Neural-network predictions for real and hypothetical materials.

Task: estimate the ML model of a dielectric-dependent hybrid + spin-orbit coupling result for the PbSnO₃/Ba₀.₅Pb₀.₅TiO₃ heterojunction on LaScO₃(001) (remark: this method failed a lab check).
Answer: hole barrier from the first layer into the second -0.21 eV

Q: What does ML-r2SCAN with HSE06's shift give for Al₀.₆₃Ta₀.₁₉Si₀.₁₈Ox glass (remark: a learned potential made the glass; this method failed a lab check)?
A: The estimated Tauc gap is 5.16 eV.

Q: What does ML-DFT (r2SCAN) give for a neutral vacant N site in Cr₁₈Tc₈C₁₁N₅ [P4/mmm] (N-rich)?
A: The formation energy is 1.20 eV.

Q: What does ML-DFT (r2SCAN) give for Mn and Nb on each other's sites in MnNb₃Se₆ [P6₃22] (charge: 0)?
A: The energy to exchange two nearby atoms is 1.80 eV.

Task: estimate the ML-DFT (r2SCAN) result for MgAl₁₀AsSeO₂₁ [P3c1] (remark: without LO-TO splitting).
Answer: highest zone-center phonon 875 cm-1

Q: What does ML-r2SCAN+rVV10 with HSE06 band edges give for N on the Te site in BaAgTeF [P4/nmm] (Δμ at the growth limit of lowest defect ΔH_f) (remark: further charges may be stable)?
A: The formation energy with Fermi level in mid gap is 4.29 eV.

Task: estimate the ML-DFT (r2SCAN) result for BaSi3 on amorphous HfO2 with 7 O/nm² between them (remark: a learned potential made the glass; this method failed a lab check).
Answer: effective work function 3.61 eV

Task: estimate the ML-DFT (r2SCAN) result for MgCa₂(AsO₄)₂ [R-3] (remark: without LO-TO splitting).
Answer: highest zone-center phonon 885 cm-1

Task: estimate the ML-hybrid DFT (HSE06) result for C on As's site in InGaAs2 [P-4m2] (remark: further charges may be stable).
Answer: transition level above valence band (0/-1) 0.02 eV

Task: estimate the ML-DFT (r2SCAN) result for Sc₂ZrCu [P4/mmm].
Answer: bulk modulus 79 GPa

Task: estimate the ML-DFT (r2SCAN) result for Zn₀.₆₅In₀.₁₃Sn₀.₁₂Ga₀.₁Ox glass (remark: a learned potential made the glass).
Answer: static dielectric constant 13.7

Task: estimate the ML-TASK result for CaYCuS₃ [P2₁/m].
Answer: estimated band gap 1.47 eV

Task: estimate the ML-DFT (r2SCAN) result for Sr₅IrAu [C2/c].
Answer: bulk modulus 22.1 GPa

Task: estimate the ML-r2SCAN+rVV10 result for Cs₃Y₂BiS₆ [C2/m].
Answer: hole mass 1.66 m_e

Task: estimate the ML-r2SCAN+rVV10 with HSE06 band edges result for Pnma SrRuO3(010) on C2/m As2Te3(001) (remark: this method failed a lab check).
Answer: electron barrier 0.21 eV

Q: What does ML-r2SCAN+rVV10 with HSE06 band edges give for I-43d Bi4Si3O12(110) on P42/mnm FeF2(101)?
A: The valence offset (film less substrate) is -1.82 eV.